ML-r²SCAN predicts that Si0.77Sr0.19Nb0.04Ox glass (remark: a learned potential made the glass) has a low-frequency dielectric constant of 6.11.